Machine-learning estimates, not calculations

Calculations on NdHg(100) on top of TbHg(110) with surrogate r2SCAN+rVV10 yield a work of separation of 2.3 J/m².
With surrogate r2SCAN+rVV10, we obtain for V$_3$Sn(100) on top of silicon(100) (remark: this method failed a lab check: work of separation) a work of separation of 3.31 J/m².